All results below come from a machine-learned surrogate that estimates what the named method would give; none is a calculation or measurement. Some random noise has been added.

We consider TiO2 (I41/amd) containing In substituting for Ti and an empty Ti lattice site as nearest neighbours, for which the estimated HSE06 neutral-pair binding energy (positive when the pair is more stable than its separate neutral parts) is about -1.23 eV.
For reference, the estimated HSE06 total vacancy-dopant binding energy for the vacancy-dopant cluster NSeV in germanium (remark: all defects neutral) is 3.8 eV.
For Hf substituting for Ga paired with the O vacancy at nearest-neighbour distance in Ga2O3 (C2/m), the neutral-pair binding energy at the estimated HSE06 level of theory is about -0.8 eV.
Within the estimated HSE06 approximation, the pair binding energy for substitutional In with Mo at a site normally held by Ge as its nearest neighbour in Ge (remark: all defects neutral) takes the value 0.22 eV.
Method: estimated r2SCAN; property: solute segregation energy (energy with the dopant at its preferred interface site less that with it in the semiconductor); structure: C occupying one Si site at the SiGe(110) face beneath a layer of V3Ge (relaxed from COD 1538974) (remark: an idealized interface); value: -0.99 eV.
Turning to the 1NN complex of a single Mg vacancy with the Co interstitial in MgO (Fm-3m), the estimated HSE06 neutral-pair binding energy (positive when the pair is more stable than its separate neutral parts) amounts to 9.04 eV.
Applied to a layer of Sb(0001) on a substrate of FeB-type TiSi(210) with 4.1 Cr atoms per square nanometre sandwiched between them (remark: this method has passed no lab check, and failed one on pairs that react), estimated r2SCAN+rVV10 gives the work of separation (relaxed, with the impurity staying on whichever surface gives the lower energy) as 1.8 J/m².
Here the interfacial segregation energy for one Nb atom in an interstitial position at the Hf5Ge3 (Mn5Si3 type)/Si(111) interface (remark: an idealized interface) is given by estimated r2SCAN as -3.2 eV.
The relaxed film-substrate work of separation that estimated r2SCAN+rVV10 assigns to the Pd(001)/BaO-ended cubic perovskite-type BaTiO3(001) interface with Cr at a dose of 8.8e14 cm^-2 (remark: this method failed a lab check: a work of adhesion's change between two substrates) is about 1.9 J/m2.
[estimated r2SCAN] The segregation energy (minimum dopant energy over interface sites minus its energy within the semiconductor) for the Zn interstitial at an interface site in the TaB (relaxed from COD 2310099)/Si(110) stack (remark: an idealized interface) is -2.26 eV.
Applied to a film of La(001) on wurtzite-type GaN(11-20) with S at a coverage of 1/3 ML at the interface (remark: this method failed its lab check), estimated r2SCAN+rVV10 gives the impurity-modified work of separation as 2.8 J/m2.
The table lists the estimated HSE06 binding energy (drop in energy from two distant neutral defects to one neutral pair) for a complex of Ca on a host lattice site and the Sc interstitial at nearest-neighbour separation in Si (Fd-3m) as about 2.95 eV.
Note that the estimated HSE06 interstitial-to-cluster binding energy for germanium containing one Fe atom in an interstitial position attached to a single P4V defect (remark: all defects neutral) is about 4.0 eV.
